Machine-learning estimates, not calculations

Within ML-estimated HSE06, a complex of Sr substituting for Hf and a single Se atom replacing O at nearest-neighbour separation in monoclinic HfO2 (remark: shallow levels aren't counted) is found to have a ε(+4/+2) − E_V of 1.28 eV. Within surrogate HSE06, a complex of Mo at an In site and interstitial H in bixbyite In2O3 (Ia-3) is found to have a charge-conserving binding energy for Mo_In(+1) + H_i(+1) → Mo_In–H_i(+2) of -0.3 eV. Within ML-predicted HSE06, tin substituting for aluminum paired with a titanium atom occupying an aluminum site in corundum (Al2O3) (remark: shallow levels aren't counted) is found to have a position of the +2/+1 level above the VBM of 3.58 eV. Within ML-predicted HSE06, interstitial Mn next to interstitial N in wurtzite AlN (remark: shallow levels aren't counted) is found to have a transition level above valence band (+3/+2) of 0.93 eV. Within ML-HSE06, the nearest-neighbour configuration of Li at a site normally held by Ge and Na at an interstitial site in α-quartz GeO2 (P3121) is found to have a binding energy (positive if they attract) (between neutral defects) of 5.65 eV. Within ML-HSE06, the W_La substitutional defect and Ca occupying one La site side by side in hexagonal La2O3 (remark: shallow levels aren't counted) is found to have a transition level below conduction band (-1/-2) of 0.69 eV. Mg on Si's site next to a vacancy of O in hafnon, HfSiO4 was studied in ML-predicted HSE06 (remark: shallow levels aren't counted), where its thermodynamic 0/-2 level above the valence band equals 4.7 eV. Within ML-DFT-HSE06, the hydrogen interstitial next to vanadium on the silicon site in 3C-SiC (remark: shallow levels aren't counted) is found to have an acceptor ionization energy (0/-) of 2.21 eV. Within surrogate HSE06, a Ni atom at an interstitial site beside a Si atom occupying a Mo site in bulk 2H-MoS2 (remark: shallow levels aren't counted) is found to have a transition level below conduction band (0/-1) of 0.85 eV. Within ML-HSE06, Cl at a site normally held by P in the first coordination shell of the Fe interstitial in zinc-blende InP is found to have a binding energy (positive if they attract) (Cl_P(+1) + Fe_i(0) → Cl_P–Fe_i(+1)) of 0.3 eV. A Cl_i interstitial next to an extra, interstitial lithium atom in wurtzite GaN (P63mc) was studied in surrogate HSE06, where its charge-conserving binding energy for Cl_i(+1) + Li_i(+1) → Cl_i–Li_i(+2) equals -0.06 eV. Ga on the As site beside F at an As site in zinc-blende GaAs (F-43m) was studied in ML-estimated HSE06, where its pair binding energy at total charge -2 equals 0.59 eV. The Te_C-Ti_C pair in diamond was studied in ML-predicted HSE06 (remark: shallow levels aren't counted), where its thermodynamic charge transition level (0/-1) from the valence band equals 4.42 eV. A single Al atom replacing In with Y substituting for In as its nearest neighbour in InGaZnO4 (P2/m) (an ordered alloy) was studied in surrogate HSE06, where its binding energy (positive if they attract) (Al_In(+1) + Y_In(0) → Al_In–Y_In(+1)) equals 0.19 eV. Within surrogate HSE06, a complex of Zr substituting for Sn and Mn occupying one Sn site at nearest-neighbour separation in α-SnO (P4/nmm) is found to have a binding energy (positive if they attract) (Mn_Sn(+1) + Zr_Sn(0) → Mn_Sn–Zr_Sn(+1)) of 0.16 eV. The nearest-neighbour pair of an extra Li atom between lattice sites and one Ag atom in place of a host Si atom in Si-I was studied in estimated HSE06 (remark: shallow levels aren't counted), where its ε(0/-1) above the valence band maximum equals 0.77 eV.